Neural-network predictions for possibly hypothetical materials (not simulated directly).

Calculations on a Si monovacancy in AlSi2 (P2_1/c, monoclinic) (under the most favorable growth conditions for the defect) with ML-r2SCAN with HSE06 band edges (remark: further charges may be stable) yield a formation energy with the Fermi level at midgap of 2.65 eV. Calculations on a Sc atom occupying an Y lattice site in Y2Pt2O7 (Fd-3m, cubic) with an ML model of the study of a defect (r2SCAN, against HSE06's band edges, with one trapped carrier's self-interaction removed) (remark: further charges may be stable) yield a ΔHf of the defect at EF = E_VBM + Eg/2 in its most favorable growth limit of 0.17 eV. Calculations on a Se monovacancy in BaRa2Te2Se (P-1, triclinic) (under the most favorable growth conditions for the defect) with ML-r2SCAN with HSE06 band edges (remark: further charges may be stable) yield a formation energy with the Fermi level at midgap of -0.56 eV. Calculations on Gd on Ge's site in Ba4GeP4 (P-43n) (in the growth that favours it most) with ML-r2SCAN with HSE06 band edges (remark: further charges may be stable) yield a formation energy with the Fermi level at midgap of 1.54 eV.